Machine-learning estimates, not calculations

{"formula": "bulk 2H-WSe2", "case": "Zn_W substitutional defect next to substitutional La on the W site", "xc": "ML-HSE06", "pair binding energy (La_W(-1) + Zn_W(0) → La_W–Zn_W(-1)) [eV]": 1.18}
{"formula": "Hf0.5Zr0.5O2 in hafnia's polar orthorhombic form, with Hf and Zr in alternate (001) planes", "case": "In substituting for Hf immediately neighbouring a single Hf vacancy", "xc": "surrogate HSE06", "remark": "shallow levels aren't counted", "transition level below conduction band (0/-1) [eV]": 4.52}
{"formula": "3C-SiC", "case": "As on Si's site next to Sb on C's site", "xc": "surrogate HSE06", "binding energy (positive if they attract) (Fermi level at mid-gap) [eV]": -0.61}
{"formula": "hexagonal GaN", "case": "Fe substituting for Ga paired with Y substituting for Ga", "xc": "ML-predicted HSE06", "neutral-state association energy [eV]": 0.07}
{"formula": "ZnTe", "sg": "F-43m", "case": "O_Te-V_Te complex", "xc": "ML-HSE06", "remark": "shallow levels aren't counted", "position of the +2/0 level above the VBM [eV]": 1}
{"formula": "beta-Ga2O3", "case": "P atom occupying a Ga site paired with Si replacing a Ga atom", "xc": "ML-predicted HSE06", "complex binding energy, P_Ga(+2) + Si_Ga(+1) → P_Ga–Si_Ga(+3) [eV]": -0.48}
{"formula": "A-La2O3", "case": "C atom occupying a La site paired with Cl substituting for O", "xc": "ML-predicted HSE06", "energy lowering upon pairing, C_La(-5) + Cl_O(0) → C_La–Cl_O(-5) [eV]": 2.19}
{"formula": "monoclinic ZrO2", "sg": "P21/c", "case": "Mg on the Zr sublattice with an empty Zr lattice site as its nearest neighbour", "xc": "ML-HSE06", "remark": "shallow levels aren't counted", "thermodynamic 0/-2 level above the valence band [eV]": 1.63}
{"formula": "α-quartz SiO2", "sg": "P3221", "case": "F on O's site next to interstitial Na", "xc": "ML-estimated HSE06", "binding energy of the neutral pair [eV]": 4.2}
{"formula": "ZnSe", "sg": "F-43m", "case": "Sc atom at an interstitial site, q = +1, zinc-blende", "xc": "ML-estimated r2SCAN", "migration barrier [eV]": 1.17}
{"formula": "cubic BN", "case": "complex of substitutional bromine on the nitrogen sublattice and a vacancy on the nitrogen site", "xc": "ML-predicted HSE06", "binding energy (Fermi level at mid-gap) [eV]": -0.05}
{"formula": "2H-MoS2", "sg": "P63/mmc", "case": "N on S's site next to P on Mo's site", "xc": "surrogate HSE06", "binding energy of the neutral pair [eV]": 0.43}